Surrogate-model predictions

Calculations on trigonal Se(10$\bar{1}$0) with a hexagonal Li$_3$As(0001) overlayer with estimated r2SCAN+rVV10 yield a W$_{sep}$ of 0.7 J/m².

With estimated r2SCAN+rVV10, we obtain for orthorhombic CaCl$_2$(110) with a hexagonal Re(0001) overlayer (remark: this method failed a lab check: work of separation) a W$_{sep}$ of 0.4 J/m².